Machine-learning estimates, not calculations

- W(111) [Im-3m] deposited on cubic PrH2(111): ML-predicted r²SCAN+rVV10 work of separation 2.74 J/m²
- CuAu(101)/zircon-structured HfSiO4(101): ML-predicted r²SCAN+rVV10 (remark: this method failed a lab check: a work of adhesion's change between two substrates) work of separation 0.99 J/m²
- Pt3Sn(111)/molybdite-structured MoO3(100): ML-predicted r²SCAN+rVV10 (remark: this method failed a lab check: a work of adhesion's change between two substrates) work of separation 0.72 J/m²
- hexagonal TaB2(10-11) deposited on hexagonal Sr(0001): ML-predicted r²SCAN+rVV10 work of separation 1.9 J/m²